Machine-learning estimates, not calculations

When P63/mmc Ta2AlC(0001) on Pnma CaSc2O4(100) is calculated with ML-estimated r2SCAN+rVV10 (remark: this method failed a lab check: work of separation), the work of separation W_sep is 1.18 J/m2.

We ran ML-estimated r2SCAN+rVV10 on Mo3Te4(01-12) [R-3] on top of CdGeAs2(110) [I-42d] (remark: this method failed a lab check: work of separation) and found that its work of separation W_sep is 0.6 J/m2.

We ran ML-estimated r2SCAN+rVV10 on Nb(110) [Im-3m] on top of Xe(100) [Fm-3m] (remark: this method failed a lab check: work of separation) and found that its work of separation W_sep is 0.19 J/m2.

When Cu(110) [Fm-3m] on top of V6Si5(010) [Ibam] is calculated with ML-estimated r2SCAN+rVV10, the work of separation W_sep is 3.26 J/m2.

When AgBr(100) [Fm-3m] on top of AgCuS(110) [Cmcm] is calculated with ML-estimated r2SCAN+rVV10, the work of separation W_sep is 0.59 J/m2.

We ran ML-estimated r2SCAN+rVV10 on AuBr(001) [P42/ncm] on top of Ba2CaWO6(110) [I4/m] and found that its work of separation W_sep is 0.43 J/m2.

When Ta2C(01-11) [P-3m1] on top of Mg2NF(001) [I41/amd] is calculated with ML-estimated r2SCAN+rVV10 (remark: this method failed a lab check: work of separation), the work of separation W_sep is 1.63 J/m2.

We ran ML-estimated r2SCAN+rVV10 on Pnnm PtGe2(010) on Fd-3m CoAl2O4(100) (remark: this method failed a lab check: work of separation) and found that its work of separation W_sep is 1.7 J/m2.

We ran ML-estimated r2SCAN+rVV10 on Ti(10-11) [P63/mmc] on top of BaO2H2(001) [P21/c] (remark: this method failed a lab check: work of separation) and found that its work of separation W_sep is 1.54 J/m2.

When P63/mmc Ti2AlN(0001) on P4/nmm AgLaOS(001) is calculated with ML-estimated r2SCAN+rVV10 (remark: this method failed a lab check: work of separation), the work of separation W_sep is 2.66 J/m2.

When a Tl(0001) coating on Sc-ended ScB2(11−21) is calculated with ML-estimated r2SCAN+rVV10 (remark: this method has passed no lab check, and failed one on pairs that react), the work of separation W_sep is 1.3 J/m2.

We ran ML-estimated r2SCAN+rVV10 on HoRh(100) [Pm-3m] on top of BaHCl(001) [P4/nmm] (remark: this method failed a lab check: work of separation) and found that its work of separation W_sep is 0.67 J/m2.